Machine-learning estimates, not calculations

Crystal  Case  Functional  Remark  Transition level above valence band (+1/-1) [eV]
silicon  complex of the Be_i defect and a single Al atom replacing Si at nearest-neighbour separation  ML-HSE06  shallow levels aren't counted  1.09